# Surrogate-model predictions (not calculations)

Q: What does ML-r²SCAN+rVV10 give for Cs2Ag2PaTe4 (C2/m)?
A: The longitudinal sound speed is 2.68 km/s.